ML-HSE06 + spin-orbit coupling gives a Hg0.0625Cd0.8125Mg0.125S0.125Se0.875/GaAsSb (Sb content 43.75%) heterostructure grown on CdSe0.75Te0.25(110) (remark: this method failed a lab check) a hole barrier from the first layer into the second of -1.32 eV.
ML-HSE06 + spin-orbit coupling predicts that an InGaP (In content 56.25%)/In0.625Al0.25Ga0.125P heterostructure grown on AlAs(001) (remark: this method failed a lab check) has a hole barrier from the first layer into the second of 0.12 eV.
ML-HSE06 + spin-orbit coupling gives an InAlAs (In content 56.25%)/In0.375Ga0.625As0.9375P0.0625 heterostructure grown on GaAs(001) (remark: this method failed a lab check) a hole barrier from the first layer into the second of -0.16 eV.
ML-HSE06 + spin-orbit coupling gives an In0.25Ga0.75As0.4375P0.5625/In0.5Ga0.5As0.9375P0.0625 heterostructure grown on Al0.4375Ga0.5625As(001) (remark: this method failed a lab check) a hole barrier from the first layer into the second of -0.37 eV.
ML-HSE06 + spin-orbit coupling predicts that In0.6875Ga0.3125P/In0.25Al0.25Ga0.5As0.9375Sb0.0625 on GaAs(001) (remark: this method failed a lab check) has a hole barrier from the first layer into the second of -0.49 eV.
ML-HSE06 + spin-orbit coupling gives an InAlAs (In content 93.75%)/In0.25Al0.75As0.4375Sb0.5625 heterostructure grown on InP(001) (remark: this method failed a lab check) a hole barrier from the first layer into the second of -0.17 eV.
ML-HSE06 + spin-orbit coupling gives an Al0.5Ga0.5P0.8125Sb0.1875/SiGe (Ge content 6.25%) heterostructure grown on Ge(110) (remark: this method failed a lab check) a hole barrier from the first layer into the second of -0.21 eV.
ML-HSE06 + spin-orbit coupling predicts that a GaSb/AlGaSb (Al content 25%) heterostructure grown on InAs(001) (remark: this method failed a lab check) has a hole barrier from the first layer into the second of 0.11 eV.
ML-HSE06 + spin-orbit coupling predicts that an AlGaN (Al content 18.75%)/In0.125Al0.8125Ga0.0625N heterostructure grown on AlN(0001) (remark: this method failed a lab check) has a hole barrier from the first layer into the second of 0.30 eV.
ML-HSE06 + spin-orbit coupling predicts that an InGaAs (In content 50%)/In0.875Al0.125As0.375P0.625 heterostructure grown on MgS0.1875Se0.8125(001) (remark: this method failed a lab check) has a hole barrier from the first layer into the second of 0.31 eV.
ML-HSE06 + spin-orbit coupling predicts that Zn0.5Cd0.5Se/GaSb on InP(001) (remark: this method failed a lab check) has a hole barrier from the first layer into the second of -1.68 eV.
ML-HSE06 + spin-orbit coupling predicts that a Si/GaPSb (Sb content 50%) heterostructure grown on Si0.75Ge0.25(001) (remark: this method failed a lab check) has a hole barrier from the first layer into the second of -0.77 eV.
ML-HSE06 + spin-orbit coupling predicts that In0.9375Al0.0625P/AlAs0.75Sb0.25 on InAs(001) (remark: this method failed a lab check) has a hole barrier from the first layer into the second of -0.25 eV.
ML-HSE06 + spin-orbit coupling gives an Al0.25Ga0.75As0.875Sb0.125/InAsP (P content 87.5%) heterostructure grown on InP(001) (remark: this method failed a lab check) a hole barrier from the first layer into the second of 0.48 eV.
ML-HSE06 + spin-orbit coupling gives a GaAsP (P content 50%)/GaPSb (Sb content 25%) heterostructure grown on GaAs(001) (remark: this method failed a lab check) a hole barrier from the first layer into the second of -0.21 eV.
ML-HSE06 + spin-orbit coupling predicts that an InGaAs (In content 43.75%)/InGaAs (In content 25%) heterostructure grown on GaP(001) (remark: this method failed a lab check) has a hole barrier from the first layer into the second of 0.06 eV.
ML-HSE06 + spin-orbit coupling predicts that AlAs/Si0.9375Sn0.0625 on Ge(110) (remark: this method failed a lab check) has a hole barrier from the first layer into the second of -0.63 eV.
ML-HSE06 + spin-orbit coupling gives an InPSb (Sb content 18.75%)/Hg0.3125Mg0.6875S0.5Te0.5 heterostructure grown on In0.625Al0.375As(001) (remark: this method failed a lab check) a hole barrier from the first layer into the second of 0.51 eV.
ML-HSE06 + spin-orbit coupling predicts that a ZnSTe (Te content 68.75%)/Ge heterostructure grown on GaAs(001) (remark: this method failed a lab check) has a hole barrier from the first layer into the second of -0.65 eV.
ML-HSE06 + spin-orbit coupling gives In0.1875Al0.8125As0.9375Sb0.0625/In0.25Ga0.75As on InAs(110) (remark: this method failed a lab check) a hole barrier from the first layer into the second of -0.32 eV.
ML-HSE06 + spin-orbit coupling predicts that an InAs/ZnMgSe (Zn content 56.25%) heterostructure grown on GaSb(110) (remark: this method failed a lab check) has a hole barrier from the first layer into the second of 1.09 eV.
ML-HSE06 + spin-orbit coupling predicts that a CdZnO (Cd content 25%)/InAlN (In content 37.5%) heterostructure grown on In0.25Ga0.75N(0001) (remark: this method failed a lab check) has a hole barrier from the first layer into the second of 0.16 eV.
ML-HSE06 + spin-orbit coupling gives a GaPSb (Sb content 18.75%)/Hg0.5625Zn0.4375S0.9375Te0.0625 heterostructure grown on GaAs(110) (remark: this method failed a lab check) a hole barrier from the first layer into the second of 0.71 eV.
ML-HSE06 + spin-orbit coupling predicts that an InGaAs (In content 25%)/GaP heterostructure grown on Si0.25Ge0.75(001) (remark: this method failed a lab check) has a hole barrier from the first layer into the second of 0.43 eV.